# Predictions of a model fitted to DFT

Calculations on the (0 0 1) Ga13Se2 surface (P-1) with ML-r2SCAN yield an energy of hydrogen adsorption with the regularized-restored SCAN (r²SCAN) functional of 0.17 eV.
Calculations on In0.25Ga0.75As/In0.5Ga0.5As0.625P0.375 on Al0.25Ga0.75P(001) with ML-HSE06 with spin–orbit coupling (remark: this method failed a lab check) yield a CBO (In0.5Ga0.5As0.625P0.375 − In0.25Ga0.75As) of -0.01 eV.